tetragonal Ba2ZnN2(001) covered by cubic Ar(100)
functional: ML-r2SCAN+rVV10
remark: this method failed a lab check
separation work: 0.17 J/m²

hexagonal CdS(10-10) covered by tetragonal Ba3In2O6(001)
functional: ML-r2SCAN+rVV10
remark: this method failed a lab check
separation work: 0.72 J/m²

zircon GdVO4(110) covered by hexagonal Mg(0001)
functional: ML-r2SCAN+rVV10
remark: this method failed a lab check
separation work: 1.00 J/m²

rhombohedral perovskite PrAlO3(01-12) covered by L-Mg2NF(001)
functional: ML-r2SCAN+rVV10
remark: this method failed a lab check
separation work: 1.44 J/m²

γ-Li3PO4(110) covered by rhombohedral RbLaO2(10-11), lattice match 2
functional: ML-r2SCAN+rVV10
remark: this method failed a lab check
separation work: 0.78 J/m²

Fm-3m BaS(100) on Cmcm MgTi2O5(001)
functional: ML-r2SCAN+rVV10
remark: this method failed a lab check
separation work: 0.72 J/m²

I4/mmm Na2HgO2(110) on Fm-3m ScB12(111)
functional: ML-r2SCAN+rVV10
remark: this method failed a lab check
separation work: 2.48 J/m²

Pm-3m VIr3(110) on Cmcm Ca3VN3(010)
functional: ML-r2SCAN+rVV10
remark: this method failed a lab check
separation work: 2.42 J/m²